At the ML-DFT (r2SCAN) level, the cesium niobium vanadium oxide CsNbV2O8 (space group P21/m, #11) shows a cohesive energy with spin-orbit coupling of 5.9 eV/atom. At the ML-r²SCAN+rVV10 level, amorphous aluminum silicon calcium oxynitride (Si/(Al+Si+Ca) = 0.12, Ca/(Al+Si+Ca) = 0.12, N/(N+O) = 0.32) (remark: a learned potential made the glass) shows a mean coordination of the cations of 4.5.